1. LaNaSe₂ in C2, No. 5, 300 K: ML-r2SCAN+rVV10 isotopically pure lattice thermal conductivity 2.11 W/(m K)